# Neural-network predictions for materials that may not exist

interface of Ge with Al0.0625Ga0.9375As, (001) orientation, at the in-plane lattice constant of Si0.59Ge0.41; ML-HSE06 with spin–orbit coupling (remark: this method failed a lab check); valence band lineup (Ge measured from Al0.0625Ga0.9375As): 0.63 eV
interface of GaAs0.8125Sb0.1875 with InAs0.0625P0.9375, (110) orientation, at the in-plane lattice constant of Ge; ML-HSE06 with spin–orbit coupling (remark: this method failed a lab check); valence band lineup (GaAs0.8125Sb0.1875 measured from InAs0.0625P0.9375): 0.48 eV